Predictions of a model fitted to DFT for real and hypothetical materials (not calculations).

Calculations on a Hf₃Si₂ contact to InGaP₂(001) with ML-r²SCAN yield an interfacial energy per unit area (γ_int) of 0.11 J/m2.
With ML-r²SCAN, we obtain for Y in Pd at 600 K a free energy of solute segregation to grain boundaries of -0.44 eV.
Calculations on SrSnO₃/SrTi₀.₇₅Hf₀.₂₅O₃ on a (001) PbSnO₃ substrate with an ML model of a dielectric-dependent hybrid with spin–orbit coupling (remark: this method failed a lab check) yield an electron barrier from SrSnO₃ into SrHf₀.₂₅Ti₀.₇₅O₃ of 0.15 eV.
Calculations on the niobium tantalum oxide NbTaO₅ [P-1] with ML-HSEsol yield a predicted band gap E_g of 4.09 eV.
With ML-r²SCAN, we obtain for KBaPdTaO₆ [F-43m] an effective mass of a hole (m*_h) of 2.67 m₀.
With ML-r²SCAN, we obtain for GdBi₂O₄F [P4/mmm] (300 K) a lattice thermal conductivity without isotope scattering of 6.0 W/m·K.
Calculations on amorphous In62Ge17Ta11Al10 oxide with ML-r²SCAN (remark: a learned potential made the glass) yield a static relative permittivity of 14.7.
With ML-r2SCAN+rVV10, we obtain for ML SnS₂ on an In(001) electrode an unrelaxed work of adhesion of 0.86 J/m2.
Calculations on Co₃Si₂O₉ [P-1] with ML-r²SCAN yield a formation energy from the elements of -1.89 eV per atom.
Calculations on Fm-3m ZrO2(110) on I-42d CuGaSe2(110) with ML-r2SCAN+rVV10 (remark: this method failed a lab check) yield an ideal work of separation (W_sep) of 1.15 J/m2.
With ML-r2SCAN+rVV10 with HSE06 band edges, we obtain for ML GaTe on a TaN(100) electrode (remark: this method failed a lab check) an n-type SBH of 0.47 eV.
With ML-r²SCAN, we obtain for an isolated Sr solute atom in W [Im-3m] an enthalpy of solution from the pure element of 6.27 eV.